Surrogate-model predictions

| crystal | symmetry | case | functional | remark | result |
|---|---|---|---|---|---|
| hexagonal GaN | - | one N atom in an interstitial position paired with a single Cd atom replacing Ga at nearest-neighbour distance | surrogate HSE06 | shallow levels aren't counted | transition level above valence band (+2/+1) 0.79 eV |
| zinc-blende ZnS | - | Ga_S-N_S pair | ML-predicted HSE06 | shallow levels aren't counted | transition level above valence band (-1/-2) 2.15 eV |
| ZrSiO4 | I41/amd | S on O's site next to interstitial Mn | ML-predicted HSE06 | shallow levels aren't counted | +4/+3 level, VBM-referenced 0.92 eV |
| zinc-blende GaAs | - | Fe_i defect with the C_As substitutional defect as its nearest neighbour | estimated HSE06 | shallow levels aren't counted | E(0/-1) − E_VBM 1.14 eV |